Approximate values from a learned model for real and hypothetical materials.

Calculations on VH2Se2 (C2/m) with ML-r2SCAN+rVV10 yield an ε″(633 nm) of 5. With ML-r2SCAN with spin–orbit coupling, we obtain for Ca4Li3NaF12 (C2/m) a bandgap (r2SCAN, SOC included) of 7.8 eV. Calculations on IrCuO3 (Im-3) with ML-r2SCAN+U yield a volume-specific absorption cross-section σ_abs/V of a small sphere in H₂O (700–1350 nm) of 15 μm²/μm³. Calculations on SrC2 (C2/c) with ML-DFT (r2SCAN) yield an atomization energy per atom of 5.7 eV per atom. With ML-DFT (r2SCAN), we obtain for MgDyPO (R-3m) a κL,min of 1.0 W m⁻¹ K⁻¹. With ML-DFT (r2SCAN), we obtain for KAgEuNbO5 (P4/nmm) (at 300 K) a frequency below which phonons contribute 50% of κL of 45 cm-1. With ML-DFT (r2SCAN), we obtain for Sc2Si3B (R-3m) an E of 195 GPa. Calculations on ZnIrHf (Cmcm) with ML-DFT (r2SCAN) yield a wavelength of the dip in R(λ) of 470 nm. With ML-r2SCAN shifted to the HSE06 gap, we obtain for AlSbTe5PbO15 (P2_1/c) an optical anisotropy Δn in the long-wavelength limit of 0.07. With ML-DFT (r2SCAN), we obtain for InAuPdY (F-43m) a real part ε1 of the complex permittivity for 633 nm light of -12. Calculations on La10Sb4P4SeS (I-42m) with ML-DFT (r2SCAN) yield a reflectivity (450 nm) of 33 %. Calculations on ZnMgS2 (I-42d) with ML-DFT (r2SCAN) yield an electronic part of the polarisability (αel) of 11 Å³ per formula unit. With ML-r2SCAN with spin–orbit coupling, we obtain for Fr2SnCl6 (Pban) a VB spin-splitting coefficient α of 0.000 eV Å. Calculations on W2MoCrLi4O12 (P1) with ML-r2SCAN shifted to the HSE06 gap yield an absorption coefficient at 589 nm from direct transitions of 7 per μm. With ML-DFT (r2SCAN), we obtain for VBiMg2O6 (Cmc2_1) a max. thickness-shear k² of 2 %. Calculations on Fe on K's site in K3BAs2 (C2/c) with ML-hybrid DFT (HSE06) (remark: further charges may be stable) yield an acceptor level (−/0) below Ec of 0.2 eV.